Surrogate-model predictions

Q: What does ML-HSE06 give for Nb_i migration in wurtzite GaN (triply positive)?
A: The migration barrier is 1.73 eV.

Task: estimate the surrogate HSE06 result for the Y–vacancy pair moving on the Si sublattice in diamond-cubic Si (singly negative).
Answer: migration barrier 2.59 eV

Q: What does ML-HSE06 give for a Li–Cr defect pair (Li_Ga–Cr_i) in β-Ga2O3 (C2/m)?
A: The association energy for Li_Ga′ + Cr_i•• -> (Li_Ga–Cr_i)• (> 0 is attractive) is 3.3 eV.

Q: What does ML-predicted HSE06 give for a Be–K defect pair (Be_i–K_i) in sinoite (Si2N2O)?
A: The association energy for Be_i× + K_i′ -> (Be_i–K_i)′ (> 0 is attractive) is 1.07 eV.

Q: What does estimated HSE06 give for an As–Mg defect pair (As_O–Mg_Zr) in monoclinic ZrO2 (P21/c)?
A: The association energy for Fermi level at the host's own trapped hole's level (> 0 is attractive) is 1.82 eV.

Q: What does ML-predicted HSE06 give for a Sc–Fe defect pair (Sc_Al–Fe_i) in θ-Al2O3?
A: The association energy for neutral defects (> 0 is attractive) is 0.39 eV.

Task: estimate the estimated r2SCAN result for In migration by the interstitial mechanism in CdTe (F-43m) (zinc-blende, charge +1).
Answer: migration barrier 0.88 eV

Q: What does surrogate HSE06 give for a La–Mo defect pair (La_Al–Mo_Al) in 2H-AlN (remark: shallow levels aren't counted)?
A: The (-/2-) charge transition level above the VBM is 5.46 eV.

Task: estimate the estimated HSE06 result for a N–Pd defect pair (N_C–Pd_C) in 4H-SiC.
Answer: association energy for N_C• + Pd_C′′ -> (N_C–Pd_C)′ (> 0 is attractive) 1.18 eV

Q: What does estimated HSE06 give for N on O's site next to Sn on Hf's site in monoclinic HfO2 (P21/c)?
A: The association energy for N_O••• + Sn_Hf× -> (N_O–Sn_Hf)••• (> 0 is attractive) is 0.59 eV.

Task: estimate the ML-predicted HSE06 result for an Ag–S defect pair (Ag_Si–S_Si) in zincblende SiGe (an ordered alloy) (remark: shallow levels aren't counted).
Answer: (+/0) charge transition level above the VBM 0.32 eV

Task: estimate the ML-HSE06 result for a Nb–Si defect pair (Nb_Sn–Si_Sn) in rutile SnO2.
Answer: association energy for Nb_Sn• + Si_Sn× -> (Nb_Sn–Si_Sn)• (> 0 is attractive) 0.23 eV

Task: estimate the ML-HSE06 result for B on Zr's site next to Cd on Zr's site in HfZrO4 (Pc) (an ordered alloy).
Answer: association energy for B_Zr× + Cd_Zr× -> (B_Zr–Cd_Zr)× (> 0 is attractive) 1.23 eV

Task: estimate the surrogate HSE06 result for a Mg–Ti defect pair (Mg_B–Ti_B) in BN (F-43m) (remark: shallow levels aren't counted).
Answer: acceptor ionization energy (0/-) 4.59 eV

Task: estimate the ML-HSE06 result for P on O's site next to interstitial H in InGaZnO4 (P2/m) (an ordered alloy).
Answer: association energy for P_O••• + H_i• -> (P_O–H_i)•••• (> 0 is attractive) -0.72 eV

Q: What does ML-estimated HSE06 give for an Al–C defect pair (Al_Ge–C_i) in rutile GeO2?
A: The association energy for Al_Ge′ + C_i× -> (Al_Ge–C_i)′ (> 0 is attractive) is 0.33 eV.

Task: estimate the surrogate HSE06 result for a Lu–O defect pair (Lu_Ca–O_F) in cubic CaF2.
Answer: association energy for Lu_Ca′ + O_F′ -> (Lu_Ca–O_F)′′ (> 0 is attractive) 0.02 eV

Q: What does ML-estimated HSE06 give for an As–Re defect pair (As_S–Re_Zn) in zincblende ZnS (remark: shallow levels aren't counted)?
A: The acceptor ionization energy (0/-) is 2.99 eV.

Task: estimate the estimated HSE06 result for a S–Cl defect pair (S_As–Cl_i) in cubic BAs.
Answer: association energy for S_As• + Cl_i′ -> (S_As–Cl_i)× (> 0 is attractive) 1.25 eV

Task: estimate the ML-estimated HSE06 result for Al_i migration in wurtzite ZnO (singly positive).
Answer: migration barrier 1.1 eV

Q: What does ML-predicted HSE06 give for an As–I defect pair (As_Si–I_N) in β-Si3N4 (P63/m)?
A: The association energy for As_Si• + I_N× -> (As_Si–I_N)• (> 0 is attractive) is 2.45 eV.

Task: estimate the ML-estimated HSE06 result for Ca migration by the interstitial mechanism in GaP (F-43m) (zinc-blende, charge +2).
Answer: migration barrier 1.48 eV

Q: What does estimated HSE06 give for Si on Ga's site next to interstitial O in zinc-blende GaAs (F-43m)?
A: The association energy for Si_Ga• + O_i× -> (Si_Ga–O_i)• (> 0 is attractive) is 0.32 eV.

Task: estimate the estimated HSE06 result for a C–Cd defect pair (C_Sc–Cd_Sc) in bixbyite Sc2O3.
Answer: association energy for neutral defects (> 0 is attractive) 4.33 eV